Compound; Space group; System; Method; E_f [eV]
Pt₈Si; #139; neutral V_Pt, Pt-rich conditions; ML-r2SCAN meta-GGA; 0.37
Sc₆Se₃S₄; #8; neutral V_S, S-rich conditions; ML-r2SCAN meta-GGA; 4.59
V₃Si; #86; neutral v_Si, Si-rich conditions; ML-r2SCAN meta-GGA; 4.20
TlHg2Nb3O10; P3m1; neutral Tl vacancy, Tl-rich; ML-r2SCAN meta-GGA; 2.13